Machine-learning estimates for real and hypothetical materials.

ML-r2SCAN+rVV10 predicts that C10H14B2Ag4N2O4Cd (P-1) has a CBM effective mass of 1.77 m_0.
an ML model of the study of adsorption in HSE06 (starting from r2SCAN's structures) predicts that Al₅Tc₂Bi (001) (I4/mcm) has an E_ads(H) from HSE06 of -0.40 eV.
ML-BEEF-vdW, on RPBE's structures predicts that NpZr₃ (111) (Pm3̄m) has a ΔE_ads of H* (DFT, BEEF-vdW) of -0.85 eV.
ML-HSE06 + spin-orbit coupling gives the In₀.₃₇₅Al₀.₆₂₅P₀.₉₃₇₅Sb₀.₀₆₂₅/GaP₀.₃₁₂₅As₀.₆₈₇₅ interface grown on GaAs(001) (remark: this method failed a lab check) an electron barrier from In₀.₃₇₅Al₀.₆₂₅P₀.₉₃₇₅Sb₀.₀₆₂₅ into GaAs₀.₆₈₇₅P₀.₃₁₂₅ of 0.08 eV.
ML-r2SCAN with HSE06's shift predicts that amorphous Ni62Ti38 oxide (remark: a learned potential made the glass; this method failed a lab check) has a predicted Tauc gap of 3.94 eV.
ML-r2SCAN with HSE06 band edges predicts that a missing oxygen atom in AsYO₄ (Cmmm) (remark: further charges may be stable) has an E(0/+) - E_VBM of 2.09 eV.
ML-r2SCAN gives the (135) surface of Sr2Pd2In (Fdd2) a vacuum work function of 2.95 eV.
ML-r2SCAN+rVV10 predicts that PdBi₂ (C2/m) has an E_form of -0.18 eV/atom.